None of the values below was calculated or measured; each is a machine-learned estimate of what the named method would yield. Some random noise has been added.

Method: ML-estimated DFT-r2SCAN; property: relaxed film-substrate work of separation; structure: iridium oxide (101) (rutile structure) covered first with N at a dose of 3.1e14 cm^-2 and then with palladium(111) (remark: not checked against measurements); value: 1.27 J/m^2.
Checked the ML-estimated DFT-HSE06 pair binding energy for neutral pair from neutral constituents (positive means attraction) for the (Pt$_\text{i}$–Bi$_\text{Si}$) defect complex in elemental silicon-I and got about 0.85 eV.
The interfacial segregation energy that ML-estimated DFT-r2SCAN assigns to the HfIr3 (relaxed from COD 1522740)/silicon(111) interface with a single P atom replacing Si (remark: an idealized interface) is -0.7 eV.
The predicted pairing energy for neutral defects (positive means attraction) for the Ag_{i}–Vac_{As} complex in cubic boron monoarsenide, using ML-estimated DFT-HSE06, is 5.5 eV.
Going by ML-estimated DFT-r2SCAN, the work of adhesion (energy per area to part the interface into relaxed surfaces, leaving the impurity where the energy is lower) for a film of cobalt(0001) on Al-ended vanadium aluminum carbide (0001) (211 MAX structure) with 2/3 ML of B at the interface (remark: not checked against measurements) should be 3.3 J/m^2.
The ML-estimated DFT-HSE06 result for the binding energy E_b for neutral pair from neutral constituents (energy released on pairing) of a pair made of arsenic substituting for nitrogen and a fluorine interstitial in wurtzite GaN (P6₃mc, #186) is 0.53 eV.
Going by ML-estimated DFT-r2SCAN, the relaxed work of separation (impurity left on the energetically preferred surface) for ruthenium(0001) deposited over 8.4 atoms of S per square nanometre on barium sulfate (100) (baryte structure) (remark: not checked against measurements) should be 0.2 J/m^2.
Result for tungsten diselenide monolayer containing the V_W defect and substitutional Mg on the W site as nearest neighbours (remark: all defects neutral), ML-estimated DFT-HSE06 level, defect-defect binding energy: 0.8 eV.
When the Zn_Si substitutional defect at the interface between YZn and silicon(100) (remark: an idealized interface) is treated with ML-estimated DFT-r2SCAN, the minimum segregation energy (interface minus semiconductor interior, at the most favourable site) is -1.9 eV.
The ML-estimated DFT-HSE06 prediction for the binding energy of the complex for neutral defects (energy released on pairing) of a Li_i-Mg_Hf pair in ordered Hf0.5Zr0.5O2 (Pc, no. 7, chemically ordered alloy) is about 5.6 eV.
The table lists the ML-estimated DFT-HSE06 pair binding energy (neutral defects, energy released on pairing) for the (Co<sub>i</sub>–Ge<sub>B</sub>) defect complex in h-boron nitride as 2.3 eV.
For reference, the ML-estimated DFT-r2SCAN relaxed work of adhesion for sodium(110) on Ti-ended pentatitanium trisilicide (10-11) (Mn5Si3 structure) with 1.1e15 atoms/cm² of C trapped beneath the film (remark: not checked against measurements) is 1.0 J/m^2.
The ML-estimated r²SCAN+rVV10 relaxed work of separation (cost per unit area of detaching the film, with the impurity on the more favourable face) for tungsten(110) deposited over C at an areal density of 14.1 nm^-2 on B-ended hafnium diboride (0001) (aluminium diboride structure) (remark: this method has passed no lab check, and failed one on pairs that react) is 2.7 J/m^2.
Our ML-estimated DFT-HSE06 estimate of the E_bind for neutral defects (isolated defects minus complex) for the complex formed by a substitutional Cu dopant and an interstitial W atom in α-Ge is about 1.9 eV.
If ML-estimated DFT-HSE06 is used for a Li–F defect pair (Li_i–F_i) in Ge, the resulting binding energy (positive if they attract) (between neutral defects) is 1.0 eV.
The ML-estimated DFT-HSE06 data give the pairing energy for neutral pair from neutral constituents (energy released on pairing) for As on Ga's site next to interstitial Zn in zinc-blende GaSb (F-43m) as 1.0 eV.
